A fitted model's guesses for materials that may not exist

With ML-r2SCAN+rVV10, we obtain for C6H3ClN2O5 [P21] (at 300 K) an isotopically pure lattice thermal conductivity of 1.56 W/mK.
Calculations on BeCaO2 (01-12) [P3121, No. 152] with ML-r²SCAN yield an ionization potential (IP) of 5.42 eV.
Calculations on a ZrN(100) contact to single-layer α-In2Se3 (tetrahedral In down) with ML-r2SCAN+rVV10 with HSE06 band edges (remark: this method failed a lab check) yield an n-type Schottky barrier height of -0.02 eV.
Calculations on K13Sb3Te12S10 (11-20) [P31, No. 144] with ML-r2SCAN+rVV10 yield an ionization potential (IP) of 4.11 eV.
Calculations on MoFe2Mg6Br2O11 [P-1, No. 2] with ML-r²SCAN yield an estimated electronic band gap of 1.17 eV.
Calculations on SnCaBaS4 [C2, No. 5] with ML-r2SCAN+rVV10 yield a conduction-band effective mass of 0.84 m₀.
With ML-HSEsol, we obtain for ZrTeRu3O8 [Immm, No. 71] an estimated electronic band gap of 0.18 eV.
With ML-r2SCAN+rVV10 on a learned potential's paths, we obtain for vacancy-mediated S self-diffusion in LaSb3S6 [R-3m, No. 166] (ion charge: -2, path: the easiest) a migration barrier of 0.74 eV.
Calculations on non-crystalline Ti0.44Ga0.33Hf0.23O1.835 with ML-r2SCAN+rVV10 (remark: a learned potential made the glass) yield a density of 5.72 g/cm³.
With ML-r2SCAN+rVV10, we obtain for the Pt(001)/HfC(001) (rock salt type) interface (remark: this method failed a lab check) an interfacial cleavage energy of 3.70 J m⁻².
With ML-HSE06, we obtain for TaCu2LiS4 (101) [P-42m, No. 111] (from the bulk band edges) an ionization potential (IP) of 5.98 eV.
With ML-HSE06 with spin–orbit coupling, we obtain for In0.625Ga0.375As0.0625P0.9375/In0.25Ga0.75As on GaAs(001) (remark: this method failed a lab check) a conduction-band edge of the second layer above that of the first layer of -0.25 eV.